Output of a DFT surrogate for possibly hypothetical materials (not calculations)

- Be17 Cd2 S18 (No. 113): ML-r²SCAN estimated band gap 1.36 eV
- Bi1 F7 Ge1 (No. 4): ML-r²SCAN estimated band gap 5.31 eV